According to ML-r²SCAN, Nb2NiIr3 in Cmmm, no. 65 has a mean atomic volume of 15 Å^3/atom.

At the ML-r2SCAN+rVV10 level, ordered RbI0.2Cl0.8 in R-3m, no. 166 shows a mean atomic volume of 38 Å^3/atom.

At the ML-r2SCAN+rVV10 level, ordered Sr0.5Ca0.5O in P6_3/mmc, no. 194 shows a mean atomic volume of 15 Å^3/atom.

At the ML-r²SCAN level, Hf3Ta12Cu6SiNi2 in Cmmm, no. 65 shows a mean atomic volume of 16 Å^3/atom.

At the ML-r²SCAN level, Sr5LaYAlGa7 in F-43m shows a mean atomic volume of 27 Å^3/atom.

At the ML-r²SCAN level, K3NaZn2H8 in P-3m1, no. 164 shows a mean atomic volume of 15 Å^3/atom.

According to ML-r2SCAN+rVV10, C12F19NNiSi in P-1, no. 2 has a mean atomic volume of 12 Å^3/atom.

According to ML-r²SCAN, AgAuSn6 in R-3, no. 148 has a mean atomic volume of 26 Å^3/atom.

At the ML-r²SCAN level, ErScCoNiSb2 in P2/c shows a mean atomic volume of 20 Å^3/atom.

According to ML-r²SCAN, Sr4In12MoIr3 in Cm has a mean atomic volume of 25 Å^3/atom.

At the ML-r2SCAN+rVV10 level, C6H6CdBrBiO3 in P-1, no. 2 shows a mean atomic volume of 13 Å^3/atom.

According to ML-r²SCAN, Li2YMnSe4 in P2/m has a mean atomic volume of 21 Å^3/atom.

At the ML-r2SCAN+rVV10 level, Co3Ta4Te12 in P-1 shows a mean atomic volume of 26 Å^3/atom.

At the ML-r²SCAN level, La6ZnIn9PdPt2 in R3m, no. 160 shows a mean atomic volume of 26 Å^3/atom.

At the ML-r2SCAN+rVV10 level, C8H16Na4I4S4 in P4/n, no. 85 shows a mean atomic volume of 16 Å^3/atom.

According to ML-r²SCAN, Ta2Co5Ti in P4/mmm has a mean atomic volume of 13 Å^3/atom.